A fitted model's guesses for real and hypothetical materials.

ML-GGA-PBEsol predicts that the Co₅Ni₇(010) surface in Cmmm, orthorhombic has a work function of 4.90 eV.

ML-r²SCAN predicts that AgPd₄O₅ in P4₂/m, tetragonal (remark: without LO-TO splitting) has a top optical phonon of 606 cm⁻¹.

ML-r2SCAN+rVV10 predicts that CaAlF₅ (calcium pentafluoroaluminate) in C2/c, monoclinic has an energy of formation of -3.92 eV per atom.

ML-r2SCAN+rVV10 predicts that amorphous Ta73La18Nb9 oxide (remark: a learned potential made the glass) has a formation energy of -3.16 eV/atom.

ML-r2SCAN+rVV10 with HSE06 band edges predicts that tetragonal InGaP₂(112) [zincblende (110)] deposited on cubic SrTe(100) has a valence offset (film less substrate) of 0.02 eV.

ML-r²SCAN gives Ti₄GeK₄N in P6₃/mmc, hexagonal a resistivity at 300 K of 44.2 μΩ cm.

ML-r²SCAN gives the Co₂Mg(10-12) surface in P6₃/mmc, hexagonal a surface energy of 1.80 J/m².

ML-r2SCAN+rVV10 gives MgTiN₂ in P-4m2, tetragonal a shear modulus of 60 GPa.

ML-r²SCAN predicts that Sn in Ti at 400 K has a free energy of segregation to grain boundaries of -0.24 eV.

ML-r²SCAN gives glassy zirconium lutetium yttrium magnesium oxide (Lu/(Zr+Lu+Y+Mg) = 0.15, Y/(Zr+Lu+Y+Mg) = 0.13, Mg/(Zr+Lu+Y+Mg) = 0.08) (remark: a learned potential made the glass) a static dielectric constant of 21.1.

ML-r²SCAN predicts that a Pb₃Tc electrode on amorphous Al₂O₃ (remark: a learned potential made the glass) has a unrelaxed work of separation of 0.25 J/m².

ML-r²SCAN gives the CeNd₈U₃Se₂₀(102) surface in Pnma, orthorhombic (from the bulk band edges) (remark: 4f levels left out) an ionization potential of 4.80 eV.

ML-r²SCAN predicts that Cr₂SnO₄ in Imma, orthorhombic has a mean linear thermal expansion at 300 K of 5.6 ppm/K.

ML-r2SCAN+D3 gives glassy Ge–As–Se (21 at.% Ge, 3 at.% As and 76 at.% Se) (remark: a learned potential made the glass) a formation energy of -0.11 eV/atom.

ML-r2SCAN+rVV10 with HSE06 band edges predicts that monolayer MoS2 on AuAl2(111) (remark: this method failed a lab check) has an electron barrier of 0.49 eV.

ML-r2SCAN+rVV10 gives LiPuBr6 in C2/m a hole mass of 2.20 m_e.